Surrogate-model predictions

| Formula | Space group | Case | Theory | Remark | Result |
|---|---|---|---|---|---|
| monoclinic ZrO2 | - | interstitial Fe next to interstitial O | ML-predicted HSE06 | shallow levels aren't counted | energy of the +1/0 transition below the conduction band bottom 3.05 eV |
| h-BN | P63/mmc | complex of Si replacing a B atom and an extra, interstitial Na atom | estimated HSE06 | shallow levels aren't counted | +1/0 thermodynamic level below the CBM 2.96 eV |
| bixbyite In2O3 | - | 1NN complex of Cl occupying one O site with a single Ni interstitial | ML-predicted HSE06 | shallow levels aren't counted | +3/+2 level below the conduction band minimum 0.86 eV |
| HfO2 | Pca21 | interstitial Li atom in the first coordination shell of one La atom in place of a host Hf atom | estimated HSE06 | shallow levels aren't counted | E_C − ε(+1/0) 5.47 eV |
| zinc-blende SiGe | - | first-neighbour pair formed by Nb substituting for Ge and one Se atom in place of a host Ge atom, an ordered alloy | estimated HSE06 | shallow levels aren't counted | energy of the +2/+1 transition below the conduction band bottom 0.82 eV |
| HfSiO4 | I41/amd | complex of a C_Hf substitution and a chlorine atom at an interstitial site | ML-estimated HSE06 | shallow levels aren't counted | charge transition level (-4/-5) below the conduction band minimum 0.52 eV |
| 4H-SiC | P63mc | boron on the carbon site next to an extra, interstitial nitrogen atom | ML-estimated HSE06 | shallow levels aren't counted | distance of the 0/-1 level below the conduction band 0.8 eV |
| α-quartz SiO2 | - | B_Si-O_i pair | ML-predicted HSE06 | shallow levels aren't counted | distance of the -1/-3 level below the conduction band 2.29 eV |
| quartz-type GeO2 | - | first-neighbour pair formed by the Cu-on-Ge substitution and Br occupying one O site | ML-estimated HSE06 | shallow levels aren't counted | +2/+1 transition level relative to the CBM (downward) 5.31 eV |
| sapphire (Al2O3) | - | one W atom in place of a host Al atom in the first coordination shell of the Cu_Al substitutional defect | ML-estimated HSE06 | shallow levels aren't counted | +1/0 transition level relative to the CBM (downward) 4.58 eV |
| fluorite CeO2 | - | Be substituting for Ce next to La at a Ce site | ML-estimated HSE06 | shallow levels aren't counted | ε(+1/0) measured down from the conduction band edge 2.75 eV |
| fluorite CaF2 | - | substitutional Cd on the Ca sublattice paired with substitutional Ge on the Ca sublattice | ML-HSE06 | shallow levels aren't counted | depth of the 0/-2 level below the CBM 1.85 eV |